Machine-learning estimates, not calculations

* film of YGe₃(010) on Sc₅Si₃(10-10): estimated r2SCAN+rVV10 ideal work of separation 2.86 J/m^2
* film of scandium monogermanide (111) on copper(111): estimated r2SCAN+rVV10 ideal work of separation 2.48 J/m^2